{"formula": "P3̄m1 La₂O₂Se(0001) covered by Pnma Ca₂GeO₄(010)", "xc": "ML-r2SCAN+rVV10 with HSE06 band edges", "valence band offset ΔE_v (positive if lower in La₂O₂Se) [eV]": -2.32}
{"formula": "RbHSO4", "sg": "P21/c", "xc": "ML-r2SCAN meta-GGA", "G [GPa]": 9.2}
{"formula": "monoclinic CdPo₂Sb₃·2H₂O", "sg": "P2₁/c", "xc": "ML-r2SCAN+D4", "predicted electronic band gap [eV]": 0.34}
{"formula": "hexagonal FeAsO₄ (ferric arsenate)", "sg": "P6₄22", "xc": "ML-r2SCAN+U and HSE06", "static k value": 6.09}
{"formula": "P2₁/c Bi₂O₃(010)/Pm3̄m SrTiO₃(100)", "xc": "ML-r2SCAN+rVV10", "remark": "this method failed a lab check", "interface separation energy [J/m2]": 1.01}
{"formula": "Bi(0001) on Ta3N5(011) (pseudobrookite structure)", "xc": "ML-r2SCAN+rVV10 with HSE06 band edges", "E_c − E_F at the interface [eV]": 0.05}
{"formula": "NiBi₂ deposited on ZnO(0001̄)", "xc": "ML-r2SCAN with HSE06 band edges", "remark": "this method failed a lab check", "E_c − E_F at the interface [eV]": 0.54}
{"formula": "RhAs deposited on GaN(0001̄)", "xc": "ML-r2SCAN with HSE06 band edges", "remark": "this method failed a lab check", "E_c − E_F at the interface [eV]": 1.46}
{"formula": "Co4Be3Si", "sg": "Im-3m", "case": "(411) surface", "xc": "ML-r2SCAN meta-GGA", "surface energy per unit area [J/m2]": 3.04}
{"formula": "P6/mmm NbB₂(101̄1)/R3̄m Bi₂Te₃(0001)", "xc": "ML-r2SCAN+rVV10", "remark": "this method failed a lab check", "interface separation energy [J/m2]": 0.68}
{"formula": "amorphous Si₀.₂₉S₀.₇₁", "xc": "ML-r2SCAN+D3", "remark": "a learned potential made the glass", "energy of formation [eV/atom]": -0.58}
{"formula": "tetragonal YTh₃TaV₄Mo₃", "sg": "I4/mmm", "xc": "ML-r2SCAN meta-GGA", "G [GPa]": 32.1}
{"formula": "monoclinic Sr-Rh-Ag compound Sr₄Rh₂Ag₅", "sg": "P2/m", "xc": "ML-r2SCAN meta-GGA", "formation energy from the elements [eV/atom]": -0.21}
{"formula": "amorphous Ge₀.₄₂P₀.₁₁Te₀.₂S₀.₂₇", "xc": "ML-r2SCAN meta-GGA", "remark": "a learned potential made the glass", "total dielectric constant (electronic + ionic)": 20.9}
{"formula": "film of R3̄m Sb(0001) on Fm3̄m SrF₂(111)", "xc": "ML-r2SCAN+rVV10 with HSE06 band edges", "remark": "this method failed a lab check", "E_c − E_F at the interface [eV]": 3.92}
{"formula": "GdSbSe3S", "sg": "P-1", "xc": "ML-HSE06 hybrid DFT", "predicted electronic band gap [eV]": 1.36}
{"formula": "tetragonal manganese yttrium selenide (Mn₅YSe)", "sg": "P4/mmm", "case": "(0 0 1) surface", "xc": "an ML model of the study of adsorption in HSE06+D4 (starting from r2SCAN's structures)", "E_ads of NH₃ (HSE06+D4) [eV]": -0.93}
{"formula": "tetragonal lithium beryllium phosphide (LiBe₄P₃)", "sg": "I4̄m2", "case": "Liᵢ migration, ion charge: 3, path: the easiest", "xc": "ML-HSE06 on a learned potential's paths", "E_m [eV]": 0.43}
{"formula": "amorphous Ga₀.₀₅Te₀.₉₅", "xc": "ML-r2SCAN with HSE06's shift", "remark": "a learned potential made the glass; this method failed a lab check", "predicted band gap energy by the Tauc method [eV]": 0.50}
{"formula": "amorphous Ge₀.₅₉Ga₀.₄₁O₁.₇₉₅", "xc": "ML-r2SCAN meta-GGA", "remark": "a learned potential made the glass", "total dielectric constant (electronic + ionic)": 8.4}
{"formula": "trigonal lithium mercury indium fluoride (LiHgInF₆)", "sg": "P3̄1c", "xc": "ML-r2SCAN meta-GGA", "electron band mass [m_0]": 0.52}
{"formula": "Na(110) on top of YB₂(101̄1)", "xc": "ML-r2SCAN+rVV10", "remark": "this method failed a lab check", "work of interfacial separation per unit area [J/m2]": 0.98}
{"formula": "Ir(100)/arsenene monolayer", "xc": "ML-r2SCAN+rVV10 with HSE06 band edges", "remark": "this method failed a lab check", "E_c − E_F at the interface [eV]": 0.95}
{"formula": "IrTe₂/α-In₂Se₃ monolayer (octahedral In down)", "xc": "ML-r2SCAN+rVV10 with HSE06 band edges", "remark": "this method failed a lab check", "E_c − E_F at the interface [eV]": -0.16}
{"formula": "P21/c La2Si2O7(011) on P4/nmm BiOF(001)", "xc": "ML-r2SCAN+rVV10 with HSE06 band edges", "valence band offset ΔE_v (positive if lower in BiOF) [eV]": 1.10}
{"formula": "Be8VCu3Rh6", "sg": "Pm-3m", "xc": "ML-r2SCAN meta-GGA", "G [GPa]": 100}
{"formula": "tetragonal copper beryllium tin sulfide (Cu₂BeSnS₄)", "sg": "I4̄", "xc": "ML-HSE06 hybrid DFT", "predicted electronic band gap [eV]": 1.71}
{"formula": "monoclinic strontium calcium zirconium nitride (Sr₂Ca₂ZrN₄)", "sg": "P2₁/c", "xc": "ML-HSE06 hybrid DFT", "predicted electronic band gap [eV]": 2.34}
{"formula": "In₀.₃₇₅Al₀.₀₆₂₅Ga₀.₅₆₂₅As₀.₁₂₅Sb₀.₈₇₅/In₀.₅₆₂₅Al₀.₃₁₂₅Ga₀.₁₂₅As₀.₈₇₅Sb₀.₁₂₅ interface on a (001) InP substrate", "xc": "ML-HSE06 + SOC", "remark": "this method failed a lab check", "conduction band offset ΔE_c (positive if lower in In₀.₃₇₅Al₀.₀₆₂₅Ga₀.₅₆₂₅As₀.₁₂₅Sb₀.₈₇₅) [eV]": -0.39}
{"formula": "tetragonal Na₂MgSiSe₄", "sg": "I4̄2m", "xc": "ML-r2SCAN+rVV10", "remark": "without LO-TO splitting", "highest Γ-point phonon frequency [cm^-1]": 421}
{"formula": "ZrAgGe3As3Pt16", "sg": "I4mm", "xc": "ML-r2SCAN meta-GGA", "predicted electronic band gap [eV]": 0.00}
{"formula": "C16H16N2O4Se", "sg": "C2", "xc": "ML-r2SCAN+rVV10", "hole eff. mass [m_0]": 9.1}